Neural-network predictions for known or invented materials (not calculations).

## Y3Mg2Cd [P-3m1, No. 164]
ML-r2SCAN meta-GGA results
cohesive energy: 3.00 eV/atom

## BaSn2Te4 [I422, No. 97]
ML-r²SCAN+rVV10 results
cohesive energy: 3.44 eV/atom

## AuPt2RuO6 [Cmmm, No. 65]
ML-r2SCAN meta-GGA results
cohesive energy: 4.39 eV/atom

## Au2InAlTe4 [I222, No. 23]
ML-r2SCAN meta-GGA results
cohesive energy: 3.06 eV/atom

## BaPdSb2 [Cmcm, No. 63]
ML-r²SCAN+rVV10 results
cohesive energy: 4.01 eV/atom

## SnGeSe2 [Cm, No. 8]
ML-r²SCAN+rVV10 results
cohesive energy: 3.54 eV/atom

## Zn2TiTe4 [P2]
ML-r²SCAN+rVV10 results
cohesive energy: 3.15 eV/atom

## IrPt6Al [Cmmm, No. 65]
ML-r2SCAN meta-GGA results
cohesive energy: 5.93 eV/atom

## PtTaMo2O6 [R3, No. 146]
ML-r2SCAN meta-GGA results
cohesive energy: 6.14 eV/atom

## CsSeS3 [P-1, No. 2]
ML-r²SCAN+rVV10 results
cohesive energy: 3.06 eV/atom

## SrSb2O2 [R-3m, No. 166]
ML-r2SCAN meta-GGA results
cohesive energy: 4.11 eV/atom

## Rb2Cu2Bi5 [Ima2, No. 46]
ML-r²SCAN+rVV10 results
cohesive energy: 2.64 eV/atom